Surrogate-model predictions

diamond (carbon), complex of a substitutional F atom and a substitutional Al atom by surrogate HSE06 (remark: shallow levels aren't counted) => (+1/+2) charge transition level below the CBM 4.96 eV
hafnon (hafnium(IV) silicate), complex of H at an interstitial site and a La atom occupying a Si lattice site by ML-predicted HSE06 (remark: shallow levels aren't counted) => (+1/+2) charge transition level below the CBM 6.46 eV
A-type lanthanum(III) oxide, complex of Fe at an interstitial site and a Se atom occupying an O lattice site by surrogate HSE06 (remark: shallow levels aren't counted) => (+6/+8) charge transition level below the CBM 4.97 eV
theta-aluminium oxide, complex of a S atom occupying an O lattice site and a P atom occupying an O lattice site by ML-predicted HSE06 (remark: shallow levels aren't counted) => (+1/+2) charge transition level below the CBM 4.92 eV
monoclinic zirconium oxide, complex of a W atom occupying a Zr lattice site and a Ga atom occupying a Zr lattice site by ML-HSE06 (remark: shallow levels aren't counted) => (+2/+3) charge transition level below the CBM 5.04 eV
4H-carborundum (No. 186), complex of N at an interstitial site and Mn at an interstitial site by estimated HSE06 (remark: shallow levels aren't counted) => (−1/0) charge transition level below the CBM 0.08 eV
gallium mononitride (GaN), complex of H at an interstitial site and Be at an interstitial site by estimated HSE06 (remark: shallow levels aren't counted) => (+1/+3) charge transition level below the CBM 1.76 eV
gallium monoarsenide (GaAs), complex of N at an interstitial site and a Se atom occupying an As lattice site by surrogate HSE06 (remark: shallow levels aren't counted) => (0/+1) charge transition level below the CBM 1.21 eV